# Neural-network predictions for real and hypothetical materials (not calculations)

Sc2HfRu3SnSb2 (No. 119); ML-r2SCAN+rVV10; bulk modulus 153 GPa